Estimates, from a fitted model

Columns: ML-estimated work function [eV]; ML-estimated shear modulus [GPa]; ML-estimated Debye temperature θ_D [K]; ML-estimated Young's modulus [GPa]
ZrSe₀.₉₅S₁.₀₅ | 5.31 24.8 243 60
As₂Te₂S | 5.09 20.4 206 51
DyHf₃Si₃AgGe | 4.08 79 357 196
HgBH₅Br₃N₂ | 4.97 6.3 158 16.2
Se₂Te | 5.00 14.0 160 36.8
rubidium cobalt arsenide (RbCo₂As₂) | 1.40 30.5 251 77
scandium sesquiselenide (Sc₂Se₃) | 4.67 33.8 297 82
CrCS₄ | 4.97 15.8 283 38.9
HfGe₁.₈₅Si₀.₁₅ | 4.41 75 351 186
monoclinic MnH₂IN₃O₂ [P2₁/c] | 4.82 9.2 218 23.6
niobium cobalt carbide (NbCoC₂) | 4.20 148 654 372
intermetallic Rh₀.₉₂Ir₀.₀₈ | 5.24 157 472 386
RbSnCl3 [Pm-3m] | 4.91 9.6 173 25.7
PTl | 4.37 24.8 201 62
NaFeBiTeCl₅ | 4.82 9.1 170 23.6
lanthanum calcium boride (La₀.₄₁Ca₀.₅₉B₆) | 2.73 145 907 333
I0.7F0.3 | 5.24 5.9 117 15.3
TlBi₀.₄₅Sb₀.₅₅Te₂ | 4.76 19.4 159 49.3
TlAl₀.₆₇Sb₀.₃₃Te₂ | 4.94 10.0 129 25.1
MnPTe₃ | 4.93 15.0 161 36.8
PbBi₁.₈Sb₀.₂Te₄ | 5.09 19.7 157 50.1
ScTeBr | 4.87 16.5 195 40.7
Ge0.15H5SnC0.85N2Br3 | 4.97 5.9 169 14.8
CH₆NPtCl₃ | 5.17 6.5 201 16.5
lanthanum calcium telluride (La₀.₆Ca₀.₄Te₆) | 4.85 15.5 161 39.8
hexagonal intermetallic RhBa [P6₃/mmc] | 2.21 14.6 146 39.7
La₀.₆B₆Ca₀.₄ | 2.71 144 860 332
FeAsAg | 4.31 32.5 240 88
titanium aluminum germanide (Ti₅Al₁.₈₇Ge₁.₁₃) | 4.01 72 477 185
Fe5Te6 | 4.92 18.9 192 48.3
CuSb(PSe₃)₂ | 5.22 12.8 176 32.7
Zn0.4Mg4.6SnB2O10 | 5.01 75 642 186